# Surrogate-model predictions for known or invented materials (not first-principles results)

Ag2EuSiSe4 (space group Pbam, #55) by ML-r2SCAN+rVV10 => bulk modulus 49 GPa